Approximate values from a learned model (not first-principles results)

With ML-r2SCAN, we obtain for Ta4Mn6FeNi (Cmcm) an elastic constant C13 of 90 GPa.
Calculations on HfTaCoSi2 (C2/m) with ML-r2SCAN yield an elastic constant C13 of 110 GPa.
Calculations on CaPdSb (Pnma) with ML-r2SCAN+rVV10 yield an elastic constant C13 of 54 GPa.
With ML-r2SCAN, we obtain for AmMg2Cd2S7 (P2/m) an elastic constant C13 of 43 GPa.
Calculations on MnPd9Cu2 (P4/mmm) with ML-r2SCAN yield an elastic constant C13 of 153 GPa.
With ML-r2SCAN, we obtain for NbIrPdAu (Pmmm) an elastic constant C13 of 192 GPa.
With ML-r2SCAN, we obtain for La12Co3Ni3Ir4Pt2 (Cmm2) an elastic constant C13 of 57 GPa.
With ML-r2SCAN+rVV10, we obtain for MgGa2Te4 (I-4) an elastic constant C13 of 26 GPa.
With ML-r2SCAN+rVV10 and r2SCAN, we obtain for LiGaSiSe4 (I-4) an elastic constant C13 of 28 GPa.
With ML-r2SCAN, we obtain for Sc5Sb5As5Rh4 (I-4) an elastic constant C13 of 73 GPa.
With ML-r2SCAN+rVV10, we obtain for C14H14CuSb4O6 (P-1) an elastic constant C13 of 12 GPa.
With ML-r2SCAN, we obtain for Mg3ZnSiAg2O9 (Cc) an elastic constant C13 of 73 GPa.
Calculations on Al2Ni9Ga (P4/mmm) with ML-r2SCAN yield an elastic constant C13 of 167 GPa.
With ML-r2SCAN, we obtain for Bi3TaO7 (P-1) an elastic constant C13 of 54 GPa.
With ML-r2SCAN+U, we obtain for Ba7Sn(BO3)6 (R-3) an elastic constant C13 of 49 GPa.
With ML-r2SCAN, we obtain for V2Ir3Sb (P-3m1) an elastic constant C13 of 167 GPa.
With ML-r2SCAN, we obtain for OsAsS (P2_1/c) an elastic constant C13 of 90 GPa.
With ML-r2SCAN+rVV10, we obtain for MgBeSiS4 (I-4) an elastic constant C13 of 42 GPa.
With ML-r2SCAN+rVV10, we obtain for Si10H26O6P2Sn (P-1) an elastic constant C13 of 5 GPa.
Calculations on CaPd2Al10 (Cmcm) with ML-r2SCAN yield an elastic constant C13 of 66 GPa.
With ML-r2SCAN+rVV10 and r2SCAN, we obtain for Ag2CdGeTe3S (Cm) an elastic constant C13 of 40 GPa.
Calculations on Co4Sb4Rh3 (C2/m) with ML-r2SCAN yield an elastic constant C13 of 89 GPa.
Calculations on SrMo(SbS4)2 (P-1) with ML-r2SCAN+U yield an elastic constant C13 of 16 GPa.
Calculations on Pu16Al3B21C16 (Cmmm) with ML-r2SCAN yield an elastic constant C13 of 63 GPa.
Calculations on Pd2IrAl3 (P4/mmm) with ML-r2SCAN yield an elastic constant C13 of 161 GPa.
With ML-r2SCAN, we obtain for In4PdS8 (R3m) an elastic constant C13 of 36 GPa.
With ML-r2SCAN, we obtain for Sc3Cu4Ga2 (P-3m1) an elastic constant C13 of 55 GPa.
Calculations on WPd4Ag (Pmmm) with ML-r2SCAN yield an elastic constant C13 of 122 GPa.
Calculations on La10In3Sb3 (P-62m) with ML-r2SCAN yield an elastic constant C13 of 26 GPa.
With ML-r2SCAN, we obtain for Pt5ZnSe (P4/mmm) an elastic constant C13 of 164 GPa.
With ML-r2SCAN, we obtain for PdRh5 (Amm2) an elastic constant C13 of 175 GPa.
With ML-r2SCAN+rVV10, we obtain for BaAg2SnTeS3 (P1) an elastic constant C13 of 26 GPa.